Surrogate-model predictions

With ML-estimated HSE06, we obtain for the Ni_Ge substitutional defect immediately neighbouring the La-on-Ge substitution in rutile GeO2 (remark: shallow levels aren't counted) an energy of the -2/-3 transition above the valence band top of 2.35 eV. With ML-HSE06, we obtain for gold on the silicon site next to substitutional carbon on the silicon sublattice in SiGe, ordered as zinc blende (the real alloy is random) (remark: shallow levels aren't counted) a 0/-1 thermodynamic level (from VBM) of 0.36 eV.